Within ML-r2SCAN meta-GGA, Cs₂BaFe(CN)₆ (space group Fm-3m) is found to have a static dielectric constant of 7.
Hf₆GaSn (space group Immm) was studied in ML-HSE06 hybrid DFT, where its estimated band gap equals 0.0 eV.
Within ML-r2SCAN+rVV10 with HSE06 band edges, an orthorhombic nickel monosilicide (001)/tetragonal CuPN₂ (101) stack (remark: this method failed a lab check) is found to have an electron barrier of 2.0 eV.
the (001) ZnN₄O₁₀ surface (space group P-1) (from the bulk band edges) was studied in ML-r2SCAN+U, where its ionization energy equals 7.8 eV.
Within ML-r2SCAN meta-GGA, amorphous Co–Ta–Si–P (63 at.% Co, 3 at.% Ta, 18 at.% Si and 16 at.% P) (remark: a learned potential made the glass; the modulus is about 15% above a fully relaxed glass's) is found to have a Young's modulus of 184 GPa.
Within ML-r2SCAN+rVV10, a hexagonal SrPd₅ (0001)/orthorhombic iron diphosphide (001) stack (remark: this method failed a lab check) is found to have a work of separation of 3.6 J/m².
Within ML-r2SCAN meta-GGA, SrSc₃ (space group P4/mmm) is found to have a plasma frequency of 2.1 eV.
Within ML-r2SCAN+U, a neutral O vacancy (V_O) in CuMnO₃ (space group R-3) (at the O-rich extreme) is found to have a formation energy of 2.8 eV.